Estimates for ideal, clean interfaces

| Compound | Functional | Remark | Work of separation [J/m^2] |
|---|---|---|---|
| BaNbO₃(100)/Na₂Te(110) | ML-predicted r2SCAN+rVV10 | this method failed a lab check: work of separation | 0.56 |
| Al(111)/Li(110) | ML-predicted r2SCAN+rVV10 | - | 1.43 |
| Hf₃Ge(100)/Ca₂GeO₄(010) | ML-predicted r2SCAN+rVV10 | this method failed a lab check: work of separation | 2.53 |
| ZrAl₃(001)/Ti₂N(111) | ML-predicted r2SCAN+rVV10 | - | 3.59 |
| cubic PbTiO₃(110)/Bi₂SiO₅(100) | ML-predicted r2SCAN+rVV10 | - | 1.75 |
| BaAg₂(011)/Ta₂Te₃(20-1) | ML-predicted r2SCAN+rVV10 | - | 0.95 |
| Au(110)/TiO(001) | ML-predicted r2SCAN+rVV10 | - | 2.57 |
| Fm-3m Pt(100) on I4/mcm Ta2B(101) | ML-predicted r2SCAN+rVV10 | - | 6.2 |
| Cmcm ScGe(001) on Pnma Cr3C(011) | ML-predicted r2SCAN+rVV10 | - | 3.55 |
| Co₂MnAl(100)/ZrTe₂(0001) | ML-predicted r2SCAN+rVV10 | - | 1.43 |
| WC(10-11)/YSb(100) | ML-predicted r2SCAN+rVV10 | - | 2.14 |
| Cu(110)/Bi₃Se₄(0001) | ML-predicted r2SCAN+rVV10 | - | 1.56 |